Every entry in this file is a machine-learned estimate of what the listed functional would return, not a calculated or measured result. Some random noise has been added.

The short answer is that the ML-estimated r2SCAN segregation energy (minimum dopant energy over interface sites minus its energy within the semiconductor) for an interface between In and Si(110) containing the Zn interstitial (remark: an idealized interface) is about -2.5 eV.
With the ML-estimated HSE06 functional, the binding energy Eb for neutral defects (energy released on pairing) for S on N's site next to interstitial H in beta-Si3N4 (P63/m) works out to 0.99 eV.
System: O substituting for Si adjacent to Zn substituting for Si in zincblende Si0.5Ge0.5 (an ordered alloy); functional: ML-estimated HSE06; pairing energy (neutral pair from neutral constituents, energy cost of separating the pair): 1.28 eV.
The relaxed work of separation (cost per unit area of detaching the film, with the impurity on the more favourable face) that ML-estimated r2SCAN+rVV10 assigns to the interface between Ir(111) and Al-terminated Ti3AlC2(0001) (312 MAX type) containing 14.1 atoms of C per square nanometre (remark: this method has passed no lab check, and failed one on pairs that react) is 1.8 J m⁻².
The binding energy (positive if they attract) (between neutral defects) obtained with ML-estimated HSE06 for bismuth at the silicon position complexed with chlorine at the carbon position (Bi_Si–Cl_C) in 4H-silicon carbide is about 0.8 eV.
The value we adopt for the ML-estimated HSE06 binding energy (positive if they attract) (between neutral defects) of the (P_{O}–Feᵢ) defect complex in ceria (CeO₂) (Fm3̄m) is 2.69 eV.
Modelling As on P's site next to interstitial Ta in zinc-blende InP (F-43m) with ML-estimated HSE06, one finds that the pairing energy for neutral pair from neutral constituents (energy released on pairing) is about 0.5 eV.
Turning to a defect pair in single-layer MoSe2 with the Ru_Mo substitutional defect next to an extra F atom on the monolayer, the ML-estimated HSE06 binding energy (energy released when two neutral defects form a neutral pair) amounts to about 1.2 eV.
The table lists the ML-estimated HSE06 Eb (neutral pair from neutral constituents, > 0 is attractive) for vanadium at an interstitial site next to antimony incorporated on the germanium sublattice in zinc-blende Si0.5Ge0.5 (#216, ordered alloy) as about 0.2 eV.
We report the ML-estimated r2SCAN bulk-to-interface transfer energy (dopant energy at the best interface site minus that in the semiconductor) for B at a site normally held by Si at the buried interface of Ti2N-covered Si(001) (remark: an idealized interface) as about -0.9 eV.
In the case of a vacant site bordered by one Ga and one Be in substitutional positions in Si, the vacancy-dopant cluster binding energy (amount by which the neutral cluster lies below all its isolated neutral parts) from ML-estimated HSE06 is about 3.1 eV.
The ML-estimated HSE06 data give the total complex binding energy (summed formation energies of the neutral constituents minus that of the neutral cluster) for a monovacancy with three B and one N substituted in its first shell in diamond-cubic germanium (Fd-3m) as about 2.04 eV.
For a system consisting of the O interstitial added to a vacancy whose nearest neighbours include one Be in diamond-cubic germanium, the ML-estimated HSE06 sequential binding energy (energy with which the preformed neutral cluster holds one further neutral interstitial) is 2.6 eV.
If ML-estimated HSE06 is used for a N–Ru defect pair (N_i–Ru_i) in alpha-aluminum(III) oxide, the resulting association energy for neutral pair from neutral constituents (isolated defects minus complex) is 5.71 eV.
The ML-estimated r2SCAN interface segregation energy for an interstitial N atom at the buried interface of Cr3Ga-covered Si(110) (remark: an idealized interface) is -1.71 eV.
Note on Ga on a host lattice site placed at the ZrW2-on-Si(111) interface (remark: an idealized interface): energy of segregation (dopant at the optimal interface site minus dopant in the semiconductor) with ML-estimated r2SCAN is -0.6 eV.
The segregation energy (final minus initial energy as the dopant leaves the semiconductor interior for the best interface site) obtained with ML-estimated r2SCAN for the a-Hf0.5Zr0.5O1.45N0.36/Si(001) interface with interstitial Mo (remark: an idealized interface; a learned potential made the glass) is about -0.1 eV.
If ML-estimated HSE06 is used for Sb on Te's site next to interstitial B in zinc-blende CdTe (F-43m), the resulting E_b for neutral pair from neutral constituents (positive means attraction) is about 1.5 eV.
